Estimates from a network trained on simulations (not first-principles results).

ML-r2SCAN+rVV10 predicts that C3H4N3ORbS3 in P-1, triclinic has an electron effective mass m* of 2.60 m_e.

ML-DFT (r2SCAN) predicts that AgLiWO4 in Cc has an electron effective mass m* of 1.55 m_e.

ML-r2SCAN+rVV10 gives Te2Se2O3 in P2_12_12_1, orthorhombic an electron effective mass m* of 1.20 m_e.

ML-r2SCAN+rVV10 gives ZnSb2 in Pna2_1, orthorhombic an electron effective mass m* of 0.36 m_e.

ML-DFT (r2SCAN) gives Li6ZnF8 in Cm, monoclinic an electron effective mass m* of 0.76 m_e.

ML-DFT (r2SCAN) gives Ba8Hg3Pt3O18 in C2 an electron effective mass m* of 6.2 m_e.

ML-r2SCAN+rVV10 gives C14H12CuN8S2 in C2/c an electron effective mass m* of 25.6 m_e.

ML-DFT (r2SCAN) predicts that Li3GaN2 in Ibam, orthorhombic has an electron effective mass m* of 0.36 m_e.

ML-r2SCAN+U predicts that NaUCl6 in C2, monoclinic has an electron effective mass m* of 16.5 m_e.

ML-r2SCAN+rVV10 gives Cs6KH7 in P-1, triclinic an electron effective mass m* of 0.66 m_e.

ML-r2SCAN+rVV10 predicts that Y2SnTe4 in C2/m, monoclinic has an electron effective mass m* of 0.39 m_e.

ML-r2SCAN+rVV10 gives Rb2AgIrBr6 in Cm an electron effective mass m* of 0.66 m_e.